Q: What does ML-HSE06 give for a hexagonal GdNiO2(10-12) slab [P6_3/mmc] (from the bulk band edges)?
A: The conduction band minimum below the vacuum level is 1.94 eV.

Q: What does ML-r2SCAN+rVV10 give for a monoclinic SiTeSe(2 0 -1) slab [Cc] (from the bulk band edges)?
A: The conduction band minimum below the vacuum level is 4.05 eV.

Q: What does ML-HSE06 give for a cubic Ba2CoTaO6(1 1 1) slab [Fm-3m] (from the bulk band edges)?
A: The conduction band minimum below the vacuum level is 1.74 eV.

Q: What does ML-HSE06 give for the (100) surface of Si2Se(PSe4)2 [P-1] (from the bulk band edges)?
A: The conduction band minimum below the vacuum level is 3.87 eV.

Task: estimate the ML-HSE06 result for the (10-14) surface of Na4BeP2 [R-3m] (from the bulk band edges).
Answer: conduction band minimum below the vacuum level 1.38 eV

Q: What does ML-r2SCAN+rVV10 give for a tetragonal BePt4S5(1 1 0) slab [P-4m2] (from the bulk band edges)?
A: The conduction band minimum below the vacuum level is 4.93 eV.

Task: estimate the ML-r2SCAN+rVV10 result for a monoclinic Sr5CaTe6(1 0 -1) slab [C2/m] (from the bulk band edges).
Answer: conduction band minimum below the vacuum level 2.61 eV

Task: estimate the ML-r2SCAN+U result for a cubic K2PbSn(NO2)6(3 1 1) slab [Fm-3] (from the bulk band edges).
Answer: conduction band minimum below the vacuum level 3.32 eV

Task: estimate the ML-r2SCAN result for a trirutile-type NiTa2O6(1 0 0) slab (from the bulk band edges).
Answer: conduction band minimum below the vacuum level 5.03 eV

Q: What does ML-HSE06 give for a rhombohedral Cd2ZrO4(0001) slab [R-3] (from the bulk band edges)?
A: The conduction band minimum below the vacuum level is 2.98 eV.

Task: estimate the ML-HSE06 result for an orthorhombic NaBaAsO4(0 0 1) slab [Pnma] (from the bulk band edges).
Answer: conduction band minimum below the vacuum level 0.44 eV

Q: What does ML-HSE06 give for an orthorhombic ZnNiPd2F10(1 3 1) slab [Amm2] (from the bulk band edges)?
A: The conduction band minimum below the vacuum level is 6.92 eV.

Task: estimate the ML-HSE06 result for a rhombohedral AlCd2GaAsPS2(01-18) slab [R3m] (from the bulk band edges).
Answer: conduction band minimum below the vacuum level 3.95 eV

Task: estimate the ML-r2SCAN+rVV10 result for a monoclinic Sr2OF2(0 0 1) slab [C2/m] (from the bulk band edges).
Answer: conduction band minimum below the vacuum level 1.15 eV

Task: estimate the ML-r2SCAN result for a tetragonal ThSi4GeS12(1 0 1) slab [P4/nmm] (from the bulk band edges).
Answer: conduction band minimum below the vacuum level 4.18 eV

Task: estimate the ML-HSE06 result for an orthorhombic ordered Cs0.5Rb0.5SnP(1 1 1) slab [Pmc2_1] (from the bulk band edges).
Answer: conduction band minimum below the vacuum level 1.93 eV

Q: What does ML-HSE06 give for a monoclinic HgZn2S3(1 3 -3) slab [Cc] (from the bulk band edges)?
A: The conduction band minimum below the vacuum level is 4.43 eV.

Q: What does ML-HSE06 give for a monoclinic Y7CdF23(1 0 -2) slab [Pm] (from the bulk band edges)?
A: The conduction band minimum below the vacuum level is 2.16 eV.

Q: What does ML-r2SCAN give for a tetragonal BaCuF4(1 1 2) slab [I4/mcm] (from the bulk band edges)?
A: The conduction band minimum below the vacuum level is 4.18 eV.

Task: estimate the ML-HSE06 result for an orthorhombic SrHo2S4(1 0 0) slab [Pnma] (from the bulk band edges) (remark: 4f levels left out).
Answer: conduction band minimum below the vacuum level 2.49 eV

Task: estimate the ML-HSE06 result for a monoclinic SrYGaGeO6(0 0 1) slab [Pc] (from the bulk band edges).
Answer: conduction band minimum below the vacuum level 1.42 eV

Task: estimate the ML-HSE06 result for a monoclinic BiS2(0 1 0) slab [C2/m] (from the bulk band edges).
Answer: conduction band minimum below the vacuum level 3.89 eV

Q: What does ML-HSE06 give for a tetragonal MgHfN2(1 0 1) slab [I4_1/amd] (from the bulk band edges)?
A: The conduction band minimum below the vacuum level is 2.71 eV.

Q: What does ML-HSE06 give for a trigonal ordered CdTe0.5S0.5(10-12) slab [P3m1] (from the bulk band edges)?
A: The conduction band minimum below the vacuum level is 4.67 eV.

Task: estimate the ML-HSE06 result for a rhombohedral Y3ScS6(14-50) slab [R-3] (from the bulk band edges).
Answer: conduction band minimum below the vacuum level 2.89 eV

Q: What does ML-HSE06 give for the (11-1) surface of Na2SnO3 [P21/m] (from the bulk band edges)?
A: The conduction band minimum below the vacuum level is 2.09 eV.

Task: estimate the ML-r2SCAN result for the (102) surface of NiF2 [P42/mnm] (from the bulk band edges).
Answer: conduction band minimum below the vacuum level 3.73 eV

Task: estimate the ML-r2SCAN+rVV10 result for the (010) surface of H2S [Pbcm] (from the bulk band edges).
Answer: conduction band minimum below the vacuum level 2.09 eV

Task: estimate the ML-HSE06 result for an orthorhombic Ca2VN3(2 1 0) slab [Pnma] (from the bulk band edges).
Answer: conduction band minimum below the vacuum level 1.31 eV

Task: estimate the ML-HSE06 result for a rhombohedral KYHf3CN4(0001) slab [R-3m] (from the bulk band edges).
Answer: conduction band minimum below the vacuum level 0.14 eV

Q: What does ML-HSE06 give for a triclinic LiTl7Cd8I24(1 1 0) slab [P1] (from the bulk band edges)?
A: The conduction band minimum below the vacuum level is 3.34 eV.

Q: What does ML-r2SCAN+rVV10 give for a tetragonal Zr2Ni2GaBi(1 0 1) slab [I-42d] (from the bulk band edges)?
A: The conduction band minimum below the vacuum level is 3.70 eV.